Values estimated by a neural network for possibly hypothetical materials (not first-principles results)

ML-r2SCAN meta-GGA gives Zr2Cu2Sc in Cmmm, orthorhombic a shear modulus of elasticity of 32.8 GPa.

ML-r²SCAN+rVV10 with HSE06 band edges gives ML SnS supported on Pb (100) (remark: this method failed a lab check) an n-type SBH of 0.83 eV.

ML-r²SCAN+rVV10 with HSE06 band edges predicts that cubic Cu (110)/orthorhombic SrHfO3 (010) (remark: this method failed a lab check) has an n-type SBH of 2.14 eV.

ML-r2SCAN meta-GGA predicts that Pu6SbP2S3 in C2/m, monoclinic has a Drude plasma energy ħΩ_p of 1.09 eV.

ML-r2SCAN meta-GGA gives a (013)-oriented Sc2Ga24BiC4 surface in Pmma, orthorhombic a γ_surf of 0.70 J/m2.

ML-r²SCAN with HSE06 band edges gives RuSb on top of In2AsP (110) (remark: this method failed a lab check) an n-type SBH of -0.06 eV.

ML-r2SCAN meta-GGA gives Cr4Al13Si4 in F-43m, cubic a predicted VBM–CBM gap of 0.00 eV.

ML-r2SCAN meta-GGA predicts that PdGa on top of AlN (0001) has an interfacial energy per unit area (γ_int) of 2.05 J/m2.